Calculated results with some random noise added

Task: estimate the approximate HSE result for lanthanum on the hafnium site next to tin on the hafnium site in monoclinic hafnium(IV) oxide.
Answer: E_bind for La_Hf′ + Sn_Hf′′ → (La_Hf-Sn_Hf)′′′ (positive = bound) 0.1 eV

Task: estimate the approximate HSE result for germanium on a lattice site next to the nickel interstitial in elemental silicon-I (remark: Ge_Si–Ni_i(0) is lower with its parts further apart).
Answer: E_bind for neutral defects (positive = bound) 0.16 eV